the interface of β-(Al0.625Ga0.375)2O3 with β-Al0.5In0.5GaO3, (−201) orientation, at the in-plane lattice constant of β-Al0.75In0.5Ga0.75O3 was studied in an ML model of a dielectric-dependent hybrid + spin-orbit coupling (remark: this method failed a lab check), where its valence band offset (β-Al1.25Ga0.75O3 relative to β-Al0.5In0.5GaO3) equals -0.5 eV. Within ML-r²SCAN+rVV10, amorphous Ga44Cu28Ta28 oxide (remark: a learned potential made the glass) is found to have a mass density (ρ) of 6.3 g/cc. Within ML-DFT-HSE06, Li2CuPO4 (#63) is found to have a ΔHf of -2.0 eV atom⁻¹. Within ML-HSE06 with spin-orbit coupling where it matters, over all directions, AuCrN2 (#194) is found to have an electron effective mass m* of 0.5 m₀. YSc3Ag2 (Pmc21) was studied in ML-DFT-r2SCAN (remark: without LO-TO splitting), where its top zone-centre optical mode equals 222 cm-1. Na6MnSr2 (#164) was studied in ML-r²SCAN+rVV10, where its estimated electronic band gap equals 0.0 eV. a W2B contact to GaAs(110) was studied in ML-DFT-r2SCAN, where its energy per unit interface area equals 2.1 J/m^2. Within ML-r²SCAN+U, SrNi3(CS3)4 (#155) (remark: without LO-TO splitting) is found to have a top zone-centre optical mode of 1081 cm-1.